Sb in #166, Cr at infinite dilution / ML-r2SCAN+rVV10 / enthalpy of dissolution of the solute from its elemental form 1.01 eV
Li₂SiO₃ (100)–Cr (110) interface / ML-r2SCAN+rVV10 with HSE06 band edges / ΦBn 2.49 eV
V₃Sn/Ge (110) metal-semiconductor junction / ML-DFT (r2SCAN) / interfacial energy 0.64 J/m^2
Rb₄Ca₂Pr₂MnPo₄Se₆ in #3 / ML-DFT (r2SCAN) / shear modulus G 15.3 GPa
PdAl9La2 in P-3m1 / ML-DFT (r2SCAN) / bare plasma frequency ωpl 3.75 eV
TaON in #14, substitutional W impurity at the Ta site / an ML model of the study of a defect (r2SCAN, against HSE06's band edges) (remark: further charges may be stable) / E_form (mid-gap Fermi level, growth conditions favoring the defect) 0.39 eV
CsTlTe in #62 / ML-r2SCAN and r2SCAN+rVV10 / clamped-ion dielectric permittivity ε(∞) 6.42
Sr2GeO4 in Pna21, K on Sr's site, in the growth that favours it most / ML-r2SCAN with HSE06 band edges (remark: further charges may be stable) / E_form (EF at midgap) -0.10 eV